A fitted model's guesses for possibly hypothetical materials (not first-principles results):

formula & symmetry & case & theory & migration barrier [eV] \\
\hline
Cu$_2$MgSnTe$_4$ & I$\bar{4}$2m, #121 & interstitial copper ($\mathrm{Cu_{i}}$) diffusion, path: the easiest & ML-r2SCAN+rVV10 on a learned potential's paths & 0.2 \\